Estimated by a model fitted to DFT

At the estimated r²SCAN+rVV10 level, P-3m1 HfS2(0001) on P21/m V2O5(001) shows a work of separation per unit area of 0.2 J/m^2.
According to estimated r²SCAN+rVV10, ScGe(001) on a Ti9Se2(010) substrate has a work of separation per unit area of 1.8 J/m^2.
At the estimated r²SCAN+rVV10 level, VRh3(100) on a PbI2(0001) substrate (remark: this method failed a lab check: work of separation) shows a work of separation per unit area of 1.4 J/m^2.
According to estimated r²SCAN+rVV10, HoRh(111) on an Y2C(0001) substrate has a work of separation per unit area of 2.6 J/m^2.
According to estimated r²SCAN+rVV10, SrNbO3(101) on a RbF(100) substrate (remark: this method failed a lab check: work of separation) has a work of separation per unit area of 1.6 J/m^2.
According to estimated r²SCAN+rVV10, P63/mcm Sc5Ge3(10-10) on Pm-3m CuAu3(100) has a work of separation per unit area of 3.3 J/m^2.
At the estimated r²SCAN+rVV10 level, I41md TaP(001) on I41/amd Sn(101) shows a work of separation per unit area of 3.5 J/m^2.
According to estimated r²SCAN+rVV10, Co2FeSi(111) on a Li(100) substrate has a work of separation per unit area of 2.7 J/m^2.
According to estimated r²SCAN+rVV10, Cu3Au(111) on a La10Si8O3(10-10) substrate has a work of separation per unit area of 2.4 J/m^2.
According to estimated r²SCAN+rVV10, RhTe(10-11) on a Bi(0001) substrate has a work of separation per unit area of 0.9 J/m^2.
According to estimated r²SCAN+rVV10, ScAs(100) on a HgPo(100) substrate has a work of separation per unit area of 0.8 J/m^2.
At the estimated r²SCAN+rVV10 level, Au(100) on a RbTmO2(0001) substrate (remark: this method failed a lab check: work of separation) shows a work of separation per unit area of 0.5 J/m^2.